YB₁₂/ZnS (001) by ML-DFT (r2SCAN) → γ_int 1.35 J/m^2
amorphous Zr48Ta28Ti24 oxide by ML-r²SCAN+rVV10 (remark: a learned potential made the glass) → E 120 GPa
Ca₂V₂O₇ (space group No. 147) by ML-DFT (r2SCAN) → ΔE_f -2.98 eV per atom
NiPdPtCu (space group No. 99) by ML-DFT (r2SCAN) → estimated energy band gap 0.00 eV